Surrogate-model predictions

compound & method & work of separation per unit area [J m-2] \\
\hline
Cu2HgSiS4(010) grown on ZnSiN2(100) & ML-predicted r2SCAN+rVV10 & 0.96 \\